Machine-learning estimates, not calculations

Within ML-estimated r2SCAN+rVV10, orthorhombic VB(111) on a hexagonal BeO(10-10) substrate (remark: this method failed a lab check: work of separation) is found to have a work of separation (WoS) of 0.95 J m-2.
the interface between TiAl(101) and Ta-terminated TaN(0001) (ε-TaN type) was studied in ML-estimated r2SCAN+rVV10 (remark: this method has passed no lab check, and failed one on pairs that react), where its interfacial cleavage energy equals 4.94 J m-2.
Within ML-estimated r2SCAN+rVV10, D88 Ti5Si3(10-10) on a tetragonal Hf3Te2(001) substrate is found to have a work of separation (WoS) of 1.84 J m-2.
cubic HfN(100) on a cubic HoTl(110) substrate was studied in ML-estimated r2SCAN+rVV10, where its work of separation (WoS) equals 2 J m-2.
tetragonal TaO2(100) on a rhombohedral AlF3(10-11) substrate was studied in ML-estimated r2SCAN+rVV10 (remark: this method failed a lab check: work of separation), where its work of separation (WoS) equals 2.19 J m-2.
Within ML-estimated r2SCAN+rVV10, monoclinic As2S3(010) on an antifluorite Na2Te(110) substrate is found to have a work of separation (WoS) of 0.29 J m-2.
tetragonal NbP(103) on an orthorhombic Rb2Se3(110) substrate was studied in ML-estimated r2SCAN+rVV10 (remark: this method failed a lab check: work of separation), where its work of separation (WoS) equals 0.8 J m-2.
Pm-3m LiTl(111) on Fm-3m SrF2(111) was studied in ML-estimated r2SCAN+rVV10 (remark: this method failed a lab check: work of separation), where its work of separation (WoS) equals 0.67 J m-2.
Within ML-estimated r2SCAN+rVV10, tetragonal Cr5B3(001) on a tetragonal Sr4P2O(001) substrate (remark: this method failed a lab check: work of separation) is found to have a work of separation (WoS) of 1.99 J m-2.
β′-TaRu(101) on a cubic PdCu3(100) substrate was studied in ML-estimated r2SCAN+rVV10, where its work of separation (WoS) equals 4.05 J m-2.
Within ML-estimated r2SCAN+rVV10, TiAl(101) on AlN(11−20) (wurtzite structure) (remark: this method failed its lab check) is found to have an interfacial cleavage energy of 2.26 J m-2.
the interface between Ce(111) and rock salt-structured CaO(001) was studied in ML-estimated r2SCAN+rVV10 (remark: this method failed a lab check: a work of adhesion's change between two substrates), where its interfacial cleavage energy equals 1.01 J m-2.
Within ML-estimated r2SCAN+rVV10, α-Al(111) on a monoclinic Ta2Se3(10-1) substrate is found to have a work of separation (WoS) of 0.6 J m-2.
Within ML-estimated r2SCAN+rVV10, the interface between Bi(0001) and ζ-Fe2N-structured W2C(111) (remark: this method has passed no lab check, and failed one on pairs that react) is found to have an interfacial cleavage energy of 1.92 J m-2.
cubic Ir(111) on a tetragonal Zr3Te(100) substrate was studied in ML-estimated r2SCAN+rVV10, where its work of separation (WoS) equals 4.14 J m-2.
monoclinic MgWO4(010) on a tetragonal BaCu2O2(100) substrate was studied in ML-estimated r2SCAN+rVV10, where its work of separation (WoS) equals 0.64 J m-2.
Within ML-estimated r2SCAN+rVV10, rhombohedral NiS(02-21) on a tetragonal Ti5Se4(110) substrate is found to have a work of separation (WoS) of 1.33 J m-2.
Within ML-estimated r2SCAN+rVV10, trigonal TiTe2(0001) on a hexagonal Co(0001) substrate is found to have a work of separation (WoS) of 1.24 J m-2.
orthorhombic PdSi(101) on a cubic TiW(110) [bcc (110)] substrate was studied in ML-estimated r2SCAN+rVV10, where its work of separation (WoS) equals 3.63 J m-2.
monoclinic Sr2B2O5(001) on a cubic RbCaF3(110) substrate was studied in ML-estimated r2SCAN+rVV10, where its work of separation (WoS) equals 0.73 J m-2.
Pm-3m CoGa(110) on I41/amd Zr9S2(101) was studied in ML-estimated r2SCAN+rVV10, where its work of separation (WoS) equals 3.3 J m-2.
tetragonal V3B2(201) on a perovskite YScO3(100) substrate was studied in ML-estimated r2SCAN+rVV10 (remark: this method failed a lab check: work of separation), where its work of separation (WoS) equals 2.45 J m-2.
cubic VN(100) on a cubic NaBr(100) substrate was studied in ML-estimated r2SCAN+rVV10 (remark: this method failed a lab check: work of separation), where its work of separation (WoS) equals 0.4 J m-2.
Al3Sc(111) on Mo-ended SrMoO3(001) (cubic perovskite structure) was studied in ML-estimated r2SCAN+rVV10 (remark: this method has passed no lab check, and failed one on pairs that react), where its interfacial cleavage energy equals 2.23 J m-2.
Within ML-estimated r2SCAN+rVV10, fcc Cu(110) on an orthorhombic SrCO3(101) substrate (remark: this method failed a lab check: work of separation) is found to have a work of separation (WoS) of 0.8 J m-2.
Within ML-estimated r2SCAN+rVV10, P63/mmc PtSn(10-10) on Pm-3m TmIn3(110) is found to have a work of separation (WoS) of 1.92 J m-2.
Within ML-estimated r2SCAN+rVV10, tetragonal CrO2(110) on a tetragonal AgInS2(101) substrate (remark: this method failed a lab check: work of separation) is found to have a work of separation (WoS) of 1.15 J m-2.
the interface between Rh(001) and FeB-structured TiB(210) was studied in ML-estimated r2SCAN+rVV10 (remark: this method has passed no lab check, and failed one on pairs that react), where its interfacial cleavage energy equals 5.43 J m-2.
cubic Co2MnGa(100) on a monoclinic HfTe3(001) substrate was studied in ML-estimated r2SCAN+rVV10, where its work of separation (WoS) equals 1.8 J m-2.
tetragonal Mn2Au(110) on a hexagonal CdS(0001)B substrate was studied in ML-estimated r2SCAN+rVV10 (remark: this method failed a lab check: work of separation), where its work of separation (WoS) equals 1.54 J m-2.
Within ML-estimated r2SCAN+rVV10, cubic Ge(100) on a tetragonal RbN3(001) substrate is found to have a work of separation (WoS) of 0.66 J m-2.
tetragonal Sr4P2O(101) on an orthorhombic Ag2BaSnSe4(010) substrate was studied in ML-estimated r2SCAN+rVV10, where its work of separation (WoS) equals 0.65 J m-2.